* Ga3Ba on amorphous ZrO2: ML-r²SCAN (remark: a learned potential made the glass) rigid work of separation 1.65 J m⁻²
* Sc3Zr7Pt7Ag3Pb7Sn3 (No. 160): ML-r2SCAN+rVV10 incompressibility 122 GPa
* Ba5Mo5O13F (Cc): ML-r2SCAN+U E_f -2.62 eV atom⁻¹
* La2Fe2S5 (Cmc21), Ga on La's site: ML-DD-RSH-CAM (remark: further charges may be stable) charge-state transition level (0/−1) referenced to the VBM 1.42 eV
* GdPd2As2 (No. 123): ML-r²SCAN shear elastic modulus 36.4 GPa
* Ca2Sc3RuSn2 (No. 123): ML-r²SCAN E_f -0.62 eV atom⁻¹
* amorphous Se72Lu28 oxynitride with 10% N: ML-r²SCAN (remark: a learned potential made the glass) formation energy per atom (ΔE_f) -1.91 eV atom⁻¹
* Mg2ThS4 (No. 221): ML-r2SCAN, without spin-orbit coupling, over all directions electron band mass 0.57 m_e
* LiCo2F6 (No. 5): ML-r2SCAN+U (remark: without LO-TO splitting) highest phonon wavenumber at q = 0 (without LO–TO splitting) 553 cm^-1
* (110)-oriented Hf3TaTi2B3C9 surface (No. 12): ML-r²SCAN work function Φ 4.13 eV
* RaTa2O6 (No. 55): ML-r²SCAN static dielectric constant 49.0
* Hf2SnO3N2 (No. 36): ML-r²SCAN shear elastic modulus 77 GPa